# Output of a DFT surrogate for possibly hypothetical materials

With ML-r2SCAN with HSE06 band edges, we obtain for VIr on AlGaSb2(110) (remark: this method failed a lab check) an electron barrier of 0.45 eV.
With ML-DFT-r2SCAN, we obtain for Ni9AlAs2 in Cmme, no. 67 a bulk modulus of 199 GPa.
With ML-DFT-HSE06, we obtain for a chalcopyrite-ordered InGaAs2(110) slab (from the bulk band edges) an ionization energy of 5.25 eV.
Calculations on the Mn_Mg defect in calcium magnesium pyrophosphate (CaMgP2O7) in P-1, no. 2 (growth conditions most conducive to defect formation) with ML-r2SCAN with HSE06 band edges (remark: further charges may be stable) yield a formation energy with Fermi level in mid gap of 0.02 eV.
Calculations on TlCuAsO4 in C2/c with ML-DFT-r2SCAN yield an electron effective mass of 8.8 electron masses.
With ML-DFT-r2SCAN, we obtain for a PtOsIr2(110) slab in P4/mmm, no. 123 a work function of 5.22 eV.
With ML-DFT-r2SCAN, we obtain for Sr6YPd3Rh3 in P4/mmm, no. 123 a formation energy of -0.38 eV per atom.
Calculations on YPt2(110)/ZnPtF6(01-12) with ML-r2SCAN+rVV10 (remark: this method failed a lab check) yield a work of separation of 3.70 J/m².
Calculations on amorphous Y48Si39Al13 oxide with ML-DFT-HSE06 (remark: a learned potential made the glass) yield an estimated gap with tail states of 5.61 eV.
With ML-r2SCAN with HSE06's shift, we obtain for Si0.54Al0.46O0.812N0.638 glass (remark: a learned potential made the glass; this method failed a lab check) an estimated Tauc gap of 5.16 eV.
With ML-r2SCAN+rVV10 with HSE06 band edges, we obtain for Ag(111) on an InTaO4(−111) substrate an electron barrier of 2.15 eV.
With ML-DFT-r2SCAN, we obtain for a BaSr7Bi8O20(100) slab in P-4m2, no. 115 (from the bulk band edges) an ionization energy of 4.21 eV.
With ML-DFT-r2SCAN, we obtain for Sc4W2Al3C3 in Cmcm, no. 63 a plasma frequency of 2.58 eV.
Calculations on monolayer Sb2Te3 in contact with CoSi2(111) with ML-r2SCAN+rVV10 with HSE06 band edges (remark: this method failed a lab check) yield an electron barrier of -0.03 eV.
With ML-r2SCAN+rVV10, we obtain for HfSiS(001)/Cu(111), coincidence cell 2 (remark: this method failed a lab check) a work of separation of 1.31 J/m².
With ML-DFT-r2SCAN, we obtain for MgTiON in P4/nmm, no. 129 an estimated band gap of 0.00 eV.
Calculations on Li2Be3Ga5 in Pnma with ML-DFT-r2SCAN yield a formation energy of -0.10 eV per atom.
Calculations on an In0.5Al0.5P/Si0.125Ge0.875 heterostructure, coherently strained to (001)-oriented InP with ML-HSE06 + spin-orbit coupling (remark: this method failed a lab check) yield a hole barrier from the first layer into the second of -1.14 eV.
Calculations on (La2O3)0.316(HfO2)0.316(ZrO2)0.237(SiO2)0.132 glass with ML-r2SCAN with HSE06's shift (remark: a learned potential made the glass; this method failed a lab check) yield an estimated Tauc gap of 5.42 eV.
With ML-r2SCAN with HSE06 band edges, we obtain for Ca on Gd's site in CaGd3LuSi3O13 in P63 (remark: further charges may be stable) a transition level above valence band (+1/0) of 0.57 eV.
Calculations on Fd-3m NdMg2(100) on Amm2 BaTiO3(100) with ML-r2SCAN+rVV10 with HSE06 band edges (remark: this method failed a lab check; 4f levels left out) yield an electron barrier of 0.13 eV.
Calculations on Sb migration by the interstitial mechanism in TiCoSb in Pnma (path: the easiest) with ML-r2SCAN+rVV10 on a learned potential's paths yield a migration barrier of 0.88 eV.
With ML-r2SCAN with HSE06 band edges, we obtain for Te on Si's site in SiS2 in P21/c (in the growth that favours it most) (remark: further charges may be stable) a formation energy with Fermi level in mid gap of 1.67 eV.
Calculations on Cs2BeGeTe4 in C2/c, no. 15 with ML-DFT-HSE06 yield an estimated band gap of 1.20 eV.